Neural-network predictions for possibly hypothetical materials:

We ran ML-r2SCAN meta-GGA on amorphous La46B30Al24 oxynitride with 14% N (remark: a learned potential made the glass) and found that its ε_s is 16.

When Cr3Ta2Pt3 (Immm) is calculated with ML-r2SCAN meta-GGA, the rigidity modulus is 92 GPa.

When In(001)/single-layer MoS2 is calculated with ML-r²SCAN+rVV10 with HSE06 band edges (remark: this method failed a lab check), the electron barrier height is 0.3 eV.

When AgAl(SeO3)2 (Pna21) is calculated with ML-r²SCAN+U, the electron effective mass m* is 1.2 m_0.

We ran ML-r²SCAN+U on the (11-20) FeRhF6 surface (R-3) (from the bulk band edges) and found that its ionisation energy is 8.7 eV.

We ran ML-r2SCAN meta-GGA on a Zr3Si2/c-BN(110) Schottky junction and found that its interface energy per unit area is 3.3 J/m2.

We ran ML-r2SCAN meta-GGA on Ag2Ga2Sn (P4/mbm) and found that its rigidity modulus is 14 GPa.

When Cd2InGaSb2Te2 (P-3) is calculated with ML-HSE06 hybrid DFT, the predicted E_g is 0.7 eV.

When the (10-10) La2Mg6Zn3 surface (P-62m) is calculated with ML-BEEF-vdW, on RPBE's structures, the BEEF-vdW hydrogen adsorption energy E_ads is -0.6 eV.

We ran ML-r²SCAN+rVV10 with HSE06 band edges on MgF2(100) with a Rh(001) overlayer and found that its electron barrier height is 3.2 eV.

We ran ML-r2SCAN meta-GGA on the (130) AgSn2N3 surface (Immm) and found that its surface energy per unit area is 1.0 J/m2.

We ran ML-r²SCAN with HSE06 band edges on YSe on AlGaN2(000-1) (remark: this method failed a lab check) and found that its electron barrier height is 1.4 eV.

We ran ML-r²SCAN+rVV10 on the cubic Tl2PtCl6(100)/cubic LiBr(100) interface (remark: this method failed a lab check) and found that its work of interfacial separation is 0.2 J/m2.

We ran ML-r²SCAN+rVV10 on glassy B–Li–Si–O (29.6 at.% B, 11.9 at.% Li, 2.7 at.% Si and 55.8 at.% O) (remark: a learned potential made the glass) and found that its energy of formation from the elements is -2.6 eV per atom.

We ran ML-r2SCAN meta-GGA on Ba3Cu2O5 (P2221) and found that its bulk elastic modulus is 87 GPa.

When a neutral vacancy on the hydrogen sublattice (V_H) in LiNb2O3(OH) (Cmm2) (under hydrogen-rich conditions) is calculated with ML-r²SCAN+rVV10, the defect formation enthalpy ΔH_f is 0.7 eV.